Machine-learning estimates, not calculations

Compound, Symmetry, Case, Method, Result
zinc-blende GaSb, -, complex of a C substitutional on Sb and a Cl substitutional on Sb, surrogate DFT-HSE06, pairing energy for C_Sb¹⁻ + Cl_Sb¹⁺ → (C_Sb–Cl_Sb)⁰ (positive means attraction) 0.32 eV
zinc-blende InP, "F-43m, No. 216", complex of a Si substitutional on P and a Sn substitutional on In, surrogate DFT-HSE06, "pairing energy for p-type limit, E_F = E_v (positive means attraction) 0.6 eV"
wurtzite GaN, "P6₃mc, No. 186", "Moᵢ diffusion, q = +4", estimated DFT-r2SCAN, migration barrier 1.67 eV
zinc-blende SiGe, F-43m, "N on Si's site next to interstitial F, an ordered alloy", ML-estimated DFT-HSE06, "pairing energy for n-type limit, E_F = E_c (positive means attraction) 0.17 eV"